Surrogate-model predictions

NbN (100) [Fm-3m]/MgSe₂ (110) [Pa-3] interface
functional: estimated r2SCAN+rVV10
remark: this method failed a lab check: work of separation
work of separation W_sep: 1.26 J/m2

Sn (101) [I4₁/amd]/HfSiO₄ (100) [I4₁/amd] interface
functional: estimated r2SCAN+rVV10
remark: this method failed a lab check: work of separation
work of separation W_sep: 0.6 J/m2

Al₃Sc (111)/rutile-structured OsO₂ (101) stack
functional: estimated r2SCAN+rVV10
remark: this method has passed no lab check, and failed one on pairs that react
work of separation W_sep: 3.56 J/m2

W₂B (211) [I4/mcm]/Au (100) [Fm-3m] interface
functional: estimated r2SCAN+rVV10
work of separation W_sep: 3.31 J/m2

NiAl (110)/orthorhombic perovskite-structured LaGaO₃ (120) stack
functional: estimated r2SCAN+rVV10
remark: this method failed a lab check: a work of adhesion's change between two substrates
work of separation W_sep: 0.99 J/m2

Nb₅B₆ (010) [Cmmm]/Nb₃B₂ (100) [P4/mbm] interface
functional: estimated r2SCAN+rVV10
work of separation W_sep: 5.65 J/m2

PdCoO₂ (0001) [R-3m]/Ho (0001) [P6₃/mmc] interface
functional: estimated r2SCAN+rVV10
work of separation W_sep: 6.14 J/m2

FeP₂ (010) [Pnnm]/Si₂N₂O (100) [Cmc2₁] interface
functional: estimated r2SCAN+rVV10
work of separation W_sep: 2.35 J/m2

Pt₂Si (100) [I4/mmm]/Cu₂CdSnS₄ (001) [I-42m] interface
functional: estimated r2SCAN+rVV10
remark: this method failed a lab check: work of separation
work of separation W_sep: 0.93 J/m2

MgAl₂Se₄ (0001) [R-3m]/MoSe₂ (0001) [P6₃/mmc] interface
functional: estimated r2SCAN+rVV10
work of separation W_sep: 0.25 J/m2

Pt₃Ge (101) [I4/mcm]/CoAl (100) [Pm-3m] interface
functional: estimated r2SCAN+rVV10
work of separation W_sep: 4.43 J/m2

TbZn (100) [Pm-3m]/BaTiF₆ (11-20) [R-3m] interface
functional: estimated r2SCAN+rVV10
remark: this method failed a lab check: work of separation
work of separation W_sep: 1.72 J/m2

Im-3m Li(110) on Pbam Ru5Si3(100)
functional: estimated r2SCAN+rVV10
work of separation W_sep: 2.76 J/m2

ZrGe (010) [Pnma]/Ir₃Si (001) [I4/mcm] interface
functional: estimated r2SCAN+rVV10
work of separation W_sep: 4.45 J/m2

C2/m Ni3Sn4(001) on Pm-3m RuAl(110)
functional: estimated r2SCAN+rVV10
work of separation W_sep: 3.14 J/m2

ErMg (110) [Pm-3m]/NaCl (100) [Fm-3m] interface
functional: estimated r2SCAN+rVV10
remark: this method failed a lab check: work of separation
work of separation W_sep: 0.36 J/m2

P4mm BaTiO3(110) on I-42d ZnCN2(110)
functional: estimated r2SCAN+rVV10
work of separation W_sep: 0.88 J/m2

Cmcm Nb2B3(010) on Fm-3m Li2Te(110)
functional: estimated r2SCAN+rVV10
remark: this method failed a lab check: work of separation
work of separation W_sep: 1.15 J/m2

I4/mmm Gd2BiO2(103) on Cmcm NbB(010)
functional: estimated r2SCAN+rVV10
work of separation W_sep: 2.62 J/m2

Cs₂PtC₂ (10-10) [P-3m1]/CaNb₂O₄ (010) [Pbcm] interface
functional: estimated r2SCAN+rVV10
work of separation W_sep: 1.53 J/m2

Pnma SrRuO3(010) on Fm-3m LaH2(110)
functional: estimated r2SCAN+rVV10
work of separation W_sep: 3.81 J/m2

Tl (10-11) [P6₃/mmc]/CoSi (111) [P2₁3] interface
functional: estimated r2SCAN+rVV10
work of separation W_sep: 2.01 J/m2

YIr₂ (100) [Fd-3m]/La₂Si₂O₇ (011) [P2₁/c] interface
functional: estimated r2SCAN+rVV10
remark: this method failed a lab check: work of separation
work of separation W_sep: 2.18 J/m2

P63/mmc Ta3AlC2(0001) on Fm-3m SrSe(100)
functional: estimated r2SCAN+rVV10
remark: this method failed a lab check: work of separation
work of separation W_sep: 1.22 J/m2